Surrogate-model predictions for real and hypothetical materials

CrOI in Pmmn, at 300 K by ML-r2SCAN+U+rVV10 → isotopically pure lattice thermal conductivity 16 W/(m K)